Al16Mo3Sc4 in P4/mmm by ML-DFT (r2SCAN) => unscreened plasma energy of free electrons 2.49 eV
Sn3Ni2Y2 in Cmcm by ML-DFT (r2SCAN) => unscreened plasma energy of free electrons 2.51 eV
V2Co3Ni in Cmmm by ML-DFT (r2SCAN) => unscreened plasma energy of free electrons 3.02 eV
Ta2SrSb2 in I4/mmm by ML-DFT (r2SCAN) => unscreened plasma energy of free electrons 3.62 eV
Pt8Pd3InMg4Tb4 in P63/mmc by ML-DFT (r2SCAN) => unscreened plasma energy of free electrons 3.22 eV
Zn4Mg2Y3 in I-43m by ML-DFT (r2SCAN) => unscreened plasma energy of free electrons 2.99 eV
SnGa6Sb in Pm-3 by ML-DFT (r2SCAN) => unscreened plasma energy of free electrons 8.67 eV
GaHfY2 in Fm-3m by ML-DFT (r2SCAN) => unscreened plasma energy of free electrons 3.36 eV